Estimated by a model fitted to DFT

hafnium nitride (100)/copper(111) stack; estimated r2SCAN+rVV10; work of separation: 2.62 J/m²
YAg(110)/Nb$_{4}$N$_{5}$(100) stack; estimated r2SCAN+rVV10; work of separation: 2.71 J/m²